Estimated by a model fitted to DFT

{"compound": "Y3Al5O12", "space_group": "Ia-3d", "system": "Ca interstitial migration, garnet, charge state +2", "method": "ML-DFT-r2SCAN", "migration barrier [eV]": 0.89}
{"compound": "MgO", "system": "diffusion of O-site Cl via O vacancies, charge state +1", "method": "ML-predicted DFT-r2SCAN", "migration barrier [eV]": 4.63}
{"compound": "hexagonal La2O3", "system": "Si-for-La substitution adjacent to a C-for-O substitution", "method": "ML-estimated DFT-HSE06", "remark": "shallow levels aren't counted", "(+7/+5) defect level above the top of the valence band [eV]": 2.12}
{"compound": "α-Al2O3", "space_group": "R-3c", "system": "Nb-for-Al substitution adjacent to a Cl-for-O substitution", "method": "ML-DFT-HSE06", "pairing energy for Cl_O (q = +1) + Nb_Al (q = +1) → (Cl_O–Nb_Al) (q = +2) (positive means attraction) [eV]": -0.24}
{"compound": "GaN", "system": "Y-for-Ga substitution adjacent to a Mg-for-Ga substitution", "method": "surrogate DFT-HSE06", "pairing energy for Mg_Ga (q = 0) + Y_Ga (q = 0) → (Mg_Ga–Y_Ga) (q = 0) (positive means attraction) [eV]": 0.08}
{"compound": "cubic In2O3", "system": "F interstitial adjacent to a S-for-O substitution", "method": "ML-estimated DFT-HSE06", "pairing energy for Fermi level at the host's own trapped hole's level (positive means attraction) [eV]": 1.41}
{"compound": "m-ZrO2", "system": "Na interstitial adjacent to a Cu interstitial", "method": "ML-predicted DFT-HSE06", "pairing energy for n-type limit, E_F = E_c (positive means attraction) [eV]": 0.42}
{"compound": "ZnO", "system": "Si-for-Zn substitution adjacent to a C-for-Zn substitution", "method": "estimated DFT-HSE06", "remark": "shallow levels aren't counted", "(+4/+2) defect level above the top of the valence band [eV]": 1.44}
{"compound": "ordered Hf0.5Zr0.5O2", "space_group": "Pc", "system": "Si interstitial migration, ordered ferroelectric, charge state 0", "method": "ML-DFT-HSE06", "migration barrier [eV]": 1.24}
{"compound": "monoclinic HfO2", "space_group": "P21/c", "system": "Ba on Hf's site next to interstitial Mn", "method": "ML-predicted DFT-HSE06", "pairing energy for E_F = E_v + E_g/2 (positive means attraction) [eV]": 1.39}
{"compound": "AlN", "system": "Ga-for-N substitution adjacent to a Br-for-N substitution", "method": "ML-DFT-HSE06", "pairing energy for p-type limit, E_F = E_v (positive means attraction) [eV]": -2.28}
{"compound": "h-BN", "system": "Zr-for-B substitution adjacent to a C-for-B substitution", "method": "ML-predicted DFT-HSE06", "pairing energy for neutral defects (positive means attraction) [eV]": 1.22}
{"compound": "LaAlO3", "space_group": "R-3c", "system": "Co migration by the interstitial mechanism, rhombohedral, charge +2", "method": "ML-estimated DFT-r2SCAN", "migration barrier [eV]": 2.41}
{"compound": "WSe2", "space_group": "P63/mmc", "system": "Sb migration by the interstitial mechanism, bulk 2H, charge +1", "method": "surrogate DFT-r2SCAN", "migration barrier [eV]": 1.06}
{"compound": "Y2O3", "space_group": "Ia-3", "system": "diffusion of Y-site Ni via Y vacancies, bixbyite, charge state -2", "method": "surrogate DFT-r2SCAN", "migration barrier [eV]": 2.41}
{"compound": "MoS2", "space_group": "P63/mmc", "system": "Te interstitial migration, bulk 2H, charge state 0", "method": "estimated DFT-HSE06", "migration barrier [eV]": 0.89}
{"compound": "4H-SiC", "space_group": "P63mc", "system": "Na interstitial adjacent to a B-for-Si substitution", "method": "surrogate DFT-HSE06", "pairing energy for B_Si (q = -1) + Na_i (q = +1) → (B_Si–Na_i) (q = 0) (positive means attraction) [eV]": 0.93}
{"compound": "α-quartz SiO2", "system": "Fe interstitial adjacent to a Ge-for-Si substitution", "method": "estimated DFT-HSE06", "pairing energy for Ge_Si (q = 0) + Fe_i (q = +2) → (Ge_Si–Fe_i) (q = +2) (positive means attraction) [eV]": 0.11}
{"compound": "InGaZnO4", "space_group": "P2/m", "system": "F on O's site next to P on O's site, an ordered alloy", "method": "ML-predicted DFT-HSE06", "pairing energy for E_F = E_v + E_g/2 (positive means attraction) [eV]": -0.06}
{"compound": "diamond (C)", "system": "Cl interstitial adjacent to a Ge substitutional", "method": "ML-predicted DFT-HSE06", "pairing energy for Ge_C (q = 0) + Cl_i (q = -1) → (Ge_C–Cl_i) (q = -1) (positive means attraction) [eV]": 0.51}
{"compound": "WS2", "space_group": "P63/mmc", "system": "F interstitial migration, bulk 2H, charge state +1", "method": "ML-DFT-r2SCAN", "migration barrier [eV]": 1}
{"compound": "Si2N2O", "space_group": "Cmc21", "system": "Na-for-Si substitution adjacent to an Al-for-Si substitution", "method": "estimated DFT-HSE06", "remark": "shallow levels aren't counted", "(0/-1) defect level above the top of the valence band [eV]": 1.44}
{"compound": "AlAs", "system": "Co interstitial migration, charge state -1", "method": "ML-DFT-r2SCAN", "migration barrier [eV]": 0.69}
{"compound": "cubic Sc2O3", "space_group": "Ia-3", "system": "Ni on Sc's site next to a vacancy of Sc", "method": "ML-estimated DFT-HSE06", "remark": "shallow levels aren't counted", "(-2/-3) defect level above the top of the valence band [eV]": 2.08}
{"compound": "GeO2", "space_group": "P3121", "system": "N interstitial migration, α-quartz, charge state 0", "method": "ML-predicted DFT-r2SCAN", "migration barrier [eV]": 1.34}
{"compound": "rutile SnO2", "space_group": "P42/mnm", "system": "Ti on Sn's site next to Y on Sn's site", "method": "estimated DFT-HSE06", "remark": "shallow levels aren't counted", "(+2/+1) defect level above the top of the valence band [eV]": 0.03}
{"compound": "zinc-blende Si0.5Ge0.5", "system": "O-for-Si substitution adjacent to a Be-for-Si substitution, ordered alloy phase", "method": "ML-predicted DFT-HSE06", "remark": "shallow levels aren't counted", "(0/-1) defect level below the bottom of the conduction band [eV]": 0.41}
{"compound": "ZrN", "space_group": "Fm-3m", "system": "Nb migration by the vacancy mechanism, rock-salt, on Zr's site, paired with a vacancy of Zr", "method": "ML-DFT-r2SCAN", "migration barrier [eV]": 4.43}
{"compound": "HfSiO4", "space_group": "I41/amd", "system": "Mn interstitial migration, zircon-type, charge state +1", "method": "ML-estimated DFT-HSE06", "migration barrier [eV]": 0.69}
{"compound": "CdTe", "system": "Y-for-Cd substitution adjacent to a Br-for-Te substitution", "method": "ML-predicted DFT-HSE06", "pairing energy for Br_Te (q = +1) + Y_Cd (q = +1) + 2 e⁻ → (Br_Te–Y_Cd) (q = 0) (positive means attraction) [eV]": 0.11}
{"compound": "Si", "system": "Fe interstitial adjacent to a S substitutional", "method": "ML-estimated DFT-HSE06", "pairing energy for neutral defects (positive means attraction) [eV]": 0.96}
{"compound": "ZnTe", "system": "O interstitial adjacent to an Al-for-Zn substitution", "method": "surrogate DFT-HSE06", "pairing energy for neutral defects (positive means attraction) [eV]": 0.28}